Learned estimates of DFT results for real and hypothetical materials

ML-r²SCAN+rVV10 run on platinum(001)/α-MoB-structured molybdenum monoboride (112) (remark: this method failed a lab check) finished: work of separation = 4.7 J/m²
ML-r²SCAN+rVV10 run on Ni(001) on CeO2(111) (fluorite structure) (remark: this method failed a lab check) finished: work of separation = 2.0 J/m²
ML-r²SCAN+rVV10 run on potassium(110)/titanium disilicide (001) (C54 type) (remark: this method failed a lab check) finished: work of separation = 0.8 J/m²
ML-r²SCAN+rVV10 run on ruthenium(0001)/scheelite-structured YLF(112) (remark: this method failed a lab check) finished: work of separation = 0.6 J/m²
ML-r²SCAN+rVV10 run on Cu₃Au(111)/scheelite-structured strontium molybdate (112) (remark: this method failed a lab check) finished: work of separation = 0.7 J/m²
ML-r²SCAN+rVV10 run on bismuth(0001)/delafossite-structured copper aluminum oxide (011̄2) (remark: this method failed a lab check) finished: work of separation = 0.5 J/m²
ML-r²SCAN+rVV10 run on Pt3Sn(111) on Ti-ended Ti2AlN(0001) (211 MAX structure) (remark: this method failed a lab check) finished: work of separation = 5.2 J/m²
ML-r²SCAN+rVV10 run on chromium(110)/Ta-terminated CuAl2-structured ditantalum boride (001) (remark: this method failed a lab check) finished: work of separation = 4.6 J/m²
ML-r²SCAN+rVV10 run on cobalt(0001)/orthorhombic perovskite-structured sodium tantalate (120) (remark: this method failed a lab check) finished: work of separation = 1.0 J/m²
ML-r²SCAN+rVV10 run on tantalum(110)/monazite-structured lanthanum phosphate (010) (remark: this method failed a lab check) finished: work of separation = 1.0 J/m²
ML-r²SCAN+rVV10 run on aluminum(001)/andalusite-structured Al₂SiO₅(101) (remark: this method failed a lab check) finished: work of separation = 0.7 J/m²
ML-r²SCAN+rVV10 run on osmium(0001)/rock salt-structured scandium nitride (001) (remark: this method failed a lab check) finished: work of separation = 2.1 J/m²
ML-r²SCAN+rVV10 run on CuAu(101)/M′-fergusonite-structured yttrium tantalate (010) (remark: this method failed a lab check) finished: work of separation = 0.6 J/m²
ML-r²SCAN+rVV10 run on cerium(001)/rock salt-structured sodium fluoride (110) (remark: this method failed a lab check) finished: work of separation = 0.8 J/m²
ML-r²SCAN+rVV10 run on silver(111)/rock salt-structured tantalum carbide (110) (remark: this method failed a lab check) finished: work of separation = 2.6 J/m²
ML-r²SCAN+rVV10 run on rhenium(0001)/MnP-structured platinum silicide (111) (remark: this method failed a lab check) finished: work of separation = 3.8 J/m²
ML-r²SCAN+rVV10 run on Fe(110) on HfO2(110) (polar orthorhombic hafnia structure) (remark: this method failed a lab check) finished: work of separation = 2.0 J/m²
ML-r²SCAN+rVV10 run on tungsten(110)/rhenium trioxide-structured rhenium trioxide (110) (remark: this method failed a lab check) finished: work of separation = 2.8 J/m²
ML-r²SCAN+rVV10 run on Sr(111) on Al2O3(100) (β-gallia structure) (remark: this method failed a lab check) finished: work of separation = 0.5 J/m²
ML-r²SCAN+rVV10 run on lead(001)/anti-rutile-structured dititanium nitride (110) (remark: this method failed a lab check) finished: work of separation = 2.2 J/m²
ML-r²SCAN+rVV10 run on copper(111)/antifluorite-structured lithium oxide (110) (remark: this method failed a lab check) finished: work of separation = 1.1 J/m²
ML-r²SCAN+rVV10 run on cobalt(0001)/TiO2-terminated cubic perovskite-structured strontium titanate (001) (remark: this method failed a lab check) finished: work of separation = 1.5 J/m²
ML-r²SCAN+rVV10 run on silver(111)/orthorhombic perovskite-structured sodium tantalate (120) (remark: this method failed a lab check) finished: work of separation = 0.5 J/m²
ML-r²SCAN+rVV10 run on nickel(001)/N-terminated ε-Fe2N-structured ditantalum nitride (112̄1) (remark: this method failed a lab check) finished: work of separation = 3.4 J/m²